# Neural-network predictions for known or invented materials (not simulated directly)

ML-HSE06 gives Ba6Y3Ga3SiS17 [No. 2] an electronic contribution to the dielectric constant of 4.9.